{"compound": "NaCaCl3", "space_group": "Pnma", "method": "ML-r2SCAN and r2SCAN+rVV10", "electronic contribution to the dielectric constant": 2.6}
{"compound": "Al4NiAg6S10", "space_group": "P-1", "method": "ML-HSE06 hybrid DFT", "electronic contribution to the dielectric constant": 5.5}
{"compound": "RbCoZr2F11", "space_group": "C2/m", "method": "ML-HSE06 hybrid DFT", "electronic contribution to the dielectric constant": 2.2}
{"compound": "ZnGaBS4", "space_group": "I-4", "method": "ML-r2SCAN meta-GGA", "electronic contribution to the dielectric constant": 5.6}
{"compound": "SrPtS3", "space_group": "Pna21", "method": "ML-r2SCAN and r2SCAN+rVV10", "electronic contribution to the dielectric constant": 9}
{"compound": "Ga2HfO4", "space_group": "Pc", "method": "ML-B3LYP", "electronic contribution to the dielectric constant": 4.4}
{"compound": "Cs2TiF6", "space_group": "P-3m1", "method": "ML-HSE06 hybrid DFT", "electronic contribution to the dielectric constant": 2.3}
{"compound": "BeS2", "space_group": "Pa-3", "method": "ML-HSE06 hybrid DFT", "electronic contribution to the dielectric constant": 6.9}